Output of a DFT surrogate for materials that may not exist.

At the ML-r2SCAN+U level, the NiZnHgF₆ (0001) surface (space group P3̄1c, trigonal) shows an IP of 7.78 eV.